Surrogate-model predictions

When substitutional Pt on the C site next to F in an interstitial position in 3C-silicon carbide (F4̄3m) is calculated with ML-HSE, the Eb (neutral pair from neutral constituents, positive means attraction) is 2.8 eV.
When In on Mo's site next to Sc on Mo's site in 2H-MoS2 (P63/mmc) is calculated with ML-predicted HSE, the Eb (n-type limit, EF = Ec, positive means attraction) is -1.44 eV.
When substitutional P on the Zr site next to substitutional Zn on the Zr site in zircon (ZrSiO₄) is calculated with ML-predicted HSE, the Eb (P_Zr[+] + Zn_Zr[2-] → (P_Zr–Zn_Zr)[-], positive means attraction) is 0.88 eV.
We ran surrogate HSE on a substitutional N atom next to Fe in an interstitial position in diamond-cubic germanium and found that its Eb (neutral pair from neutral constituents, positive means attraction) is 1.5 eV.
When Se diffusing interstitially in strontium titanium oxide (I4/mcm) (tetragonal, -2 charge state) is calculated with ML-estimated r²SCAN, the migration barrier is 1.46 eV.
We ran ML-HSE on substitutional Mo on the Ga site next to H in an interstitial position in β-gallia (C2/m) and found that its Eb (neutral pair from neutral constituents, positive means attraction) is 0.1 eV.
When substitutional Ca on the Hf site next to substitutional Ca on the Hf site in monoclinic hafnium dioxide is calculated with estimated HSE, the Eb (Ca_Hf[0] + Ca_Hf[0] → (Ca_Hf–Ca_Hf)[0], positive means attraction) is 0.58 eV.
When substitutional F on the O site next to substitutional Si on the O site in IGZO (P2/m) (compositionally ordered alloy) is calculated with ML-estimated HSE, the Eb (F_O[+] + Si_O[0] → (F_O–Si_O)[+], positive means attraction) is 0.34 eV.